Surrogate-model predictions

compound	space group	system	method	result
wurtzite GaN	P63mc	Li on Ga's site next to Sr on Ga's site	ML-estimated HSE06	binding energy (positive if they attract) (Fermi level at the valence band's top) 1.81 eV
rhombohedral YOF	-	ruthenium hopping between interstitial positions, q = +1	ML-estimated r2SCAN	migration barrier 2.12 eV